| compound | space group | functional | remark | estimated E_gap [eV] |
|---|---|---|---|---|
| La4 Mn7 Pt7 Sc42 Sn14 | P-62m, no. 189 | ML-HSE06 | - | 0.00 |
| Au7 Cu4 Sn1 | P-3m1, no. 164 | ML-HSE06 | - | 0.00 |
| S5 Zr6 | C2/m, no. 12 | ML-HSE06 | - | 0.00 |
| C11H16N4O5 | P-1, no. 2 | ML-HSE06 | - | 3.80 |
| Ge5 Li4 O12 | P-6m2, no. 187 | ML-HSE06 | - | 4.44 |
| Ca1 Cl8 Na2 Pb1 | I-4, no. 82 | ML-HSE06 | - | 2.35 |
| Cl6 F4 Ir2 Sn1 | R-3c, no. 167 | ML-HSE06 | - | 2.94 |
| Er1 K1 Lu2 O8 Zn3 | P1, no. 1 | ML-DD-r2SCANH with spin-orbit coupling | 4f levels left out | 5.21 |
| As3 Cs2 F21 Li4 | Cmc2_1, no. 36 | ML-HSE06 | - | 7.69 |
| Li1 Na2 Ni3 O6 | P-1, no. 2 | ML-HSE06 | - | 2.06 |
| CuNi3Ge2 | P6/mmm | ML-HSE06 | - | 0.00 |
| In4 Pb1 | I4/m, no. 87 | ML-HSE06 | - | 0.00 |
| As2 Pt1 S5 | R-3m, no. 166 | ML-HSEsol | - | 0.53 |
| Ce1 Ir1 N1 | F-43m, no. 216 | ML-HSE06 | - | 0.00 |
| CsV3O6(TeO3)2 | P63 | ML-HSE06 | - | 3.89 |
| Ba1 O2 Si1 U1 | Cmcm, no. 63 | ML-HSE06 | - | 0.00 |
| H3 N1 O4 S7 Zn1 | Pna2_1, no. 33 | ML-HSE06 | - | 4.49 |
| NaNiNpS3 | P21/m | ML-HSE06 | - | 0.20 |
| Ca2 O3 Sr1 | P-3m1, no. 164 | ML-HSE06 | - | 5.01 |
| Cr1 O4 Sr1 | I4_1/amd, no. 141 | ML-HSE06 | - | 3.88 |
| Br2 Dy3 Ga3 Hf1 O10 | C2, no. 5 | ML-HSE06 | 4f levels left out | 4.63 |
| Au2 Ba1 Ge1 Se4 | C222_1, no. 20 | ML-HSE06 | - | 1.20 |
| C14 Dy2 F6 K2 O18 | P-1, no. 2 | ML-HSE06 | 4f levels left out | 4.36 |
| Li2AlCrO4 | C222 | ML-HSE06 | - | 5.22 |
| Ca3 Ge2 Nb3 Pt1 | P-62m, no. 189 | ML-HSE06 | - | 0.00 |
| RbMoO(AgO4)Cl | Pm | ML-HSE06 | - | 2.11 |
| Br24 Cs4 K9 Na8 Rb3 | Cm, no. 8 | ML-HSE06 | - | 5.24 |
| Bi3 Te5 | P6_3/mcm, no. 193 | ML-HSE06 | - | 0.00 |
| Fe4 Ir3 O24 Ru1 Sm8 | P2_1, no. 4 | ML-HSE06 | 4f levels left out | 1.50 |
| Ba3 Pd2 Si2 | C2/m, no. 12 | ML-HSE06 | - | 0.00 |
| Pb2NiMnO6 | R3 | ML-HSE06 | - | 0.95 |
| Li3 P2 Y1 | P622, no. 177 | ML-HSE06 | - | 1.13 |